formula  space group  system  method  energy cost of swapping two nearby atoms [eV]
GeIr3  Pm-3m  Ir and Ge on each other's sites, charge: 0  ML-r²SCAN  1.49
orthorhombic SmMnGe  Pnma  one manganese and one germanium atom with their lattice sites swapped, charge: 0  ML-r²SCAN  2.14
monoclinic Zn₂₆SnTe₂₇  Cm  one zinc and one tin atom with their lattice sites swapped, charge: 0  ML-r²SCAN+rVV10  -0.06
tetragonal Zr₂Zn  I4/mmm  one zinc and one zirconium atom with their lattice sites swapped, charge: 0  ML-r²SCAN  1.34
rhombohedral Ni₃AuGa₆  R3̄m  one gold and one gallium atom with their lattice sites swapped, charge: 0  ML-r²SCAN  0.71
trigonal CaTa₂O₆  P3̄1m  one calcium and one tantalum atom with their lattice sites swapped, charge: 0  ML-r²SCAN  3.93
tetragonal C₂H₁₂N₆O₈S₂Zn  I4̄2d  one nitrogen and one sulfur atom with their lattice sites swapped, charge: 0  ML-r²SCAN  5.29
cubic ordered Cd₀.₈₇₅Zn₀.₁₂₅Te  F4̄3m  one cadmium and one zinc atom with their lattice sites swapped, charge: 0  ML-r²SCAN+rVV10  -0.10
UNiGa4  Cmcm  Ga and Ni on each other's sites, charge: 0  ML-r²SCAN  1.22
orthorhombic BaSnO₃  Pnma  one tin and one barium atom with their lattice sites swapped, charge: 0  ML-r²SCAN  4.92
rhombohedral Ba₆Sn₄As₆P  R3̄c  one tin and one barium atom with their lattice sites swapped, charge: 0  ML-r²SCAN+rVV10  1.66
tetragonal LaSc₅Be₄  P4/mmm  one lanthanum and one scandium atom with their lattice sites swapped, charge: 0  ML-r²SCAN  0.50
InNb4S8  F-43m  In and Nb on each other's sites, charge: 0  ML-r²SCAN  2.67
hexagonal CaGdAgF₆  P6̄  one silver and one gadolinium atom with their lattice sites swapped, charge: 0  ML-r²SCAN  1.17
hexagonal Y₂CuAuO₄  P6̄m2  one copper and one yttrium atom with their lattice sites swapped, charge: 0  ML-r²SCAN  2.58
rhombohedral CsInH  R3̄m  one indium and one cesium atom with their lattice sites swapped, charge: 0  ML-r²SCAN+rVV10  3.27
triclinic Na₂Mo₂O₇  P1̄  one sodium and one molybdenum atom with their lattice sites swapped, charge: 0  ML-r²SCAN  3.88
cubic Mg₃Sc₂Al₁₈  Fd3̄m  one aluminum and one magnesium atom with their lattice sites swapped, charge: 0  ML-r²SCAN  0.60
trigonal CaPd₅C₃  P3  one palladium and one carbon atom with their lattice sites swapped, charge: 0  ML-r²SCAN  2.55
cubic GdAlO₃  Pm3̄m  one gadolinium and one aluminum atom with their lattice sites swapped, charge: 0  ML-r²SCAN  6.08
monoclinic CoAl₂Si  P2₁/c  one cobalt and one silicon atom with their lattice sites swapped, charge: 0  ML-r²SCAN  2.30
hexagonal VInRu₂O₇  P6₃/mmc  one vanadium and one ruthenium atom with their lattice sites swapped, charge: 0  ML-r²SCAN  0.37
hexagonal Ta₄HgC₂PS₂  P6̄m2  one mercury and one carbon atom with their lattice sites swapped, charge: 0  ML-r²SCAN  4.79
orthorhombic YNb₈Zn₈Co₇  Cmmm  one niobium and one zinc atom with their lattice sites swapped, charge: 0  ML-r²SCAN  1.02
orthorhombic ErPtAl  Pnma  one aluminum and one platinum atom with their lattice sites swapped, charge: 0  ML-r²SCAN  1.73
tetragonal ScCd₂Si₂  I4/mmm  one cadmium and one silicon atom with their lattice sites swapped, charge: 0  ML-r²SCAN  0.81
monoclinic Sr₂GeUO₆  P2₁/c  one uranium and one germanium atom with their lattice sites swapped, charge: 0  ML-r²SCAN+U  0.41
monoclinic In₂YTe₃  C2/m  one indium and one yttrium atom with their lattice sites swapped, charge: 0  ML-r²SCAN  0.68
Ca2Ge  Fm-3m  Ge and Ca on each other's sites, charge: 0  ML-r²SCAN  5.21
monoclinic Sc₂LaBiS₆  C2/m  one scandium and one lanthanum atom with their lattice sites swapped, charge: 0  ML-r²SCAN  1.28
cubic Ca₃Ga₂Hf₃O₁₂  Ia3̄d  one gallium and one hafnium atom with their lattice sites swapped, charge: 0  ML-r²SCAN  1.39